# Approximate values from a learned model for materials that may not exist

| Formula | Symmetry | Method | ωp [eV] |
|---|---|---|---|
| Ni14BSn | P4/mmm | ML-r2SCAN meta-GGA | 3.49 |